Output of a DFT surrogate

ML-r2SCAN meta-GGA predicts that WHf3 (P4/mmm) has a cohesive energy with spin-orbit coupling of 6.34 eV/atom.

ML-r²SCAN+rVV10 predicts that BiLa3Te6 (R-3m) has a cohesive energy with spin-orbit coupling of 4.16 eV/atom.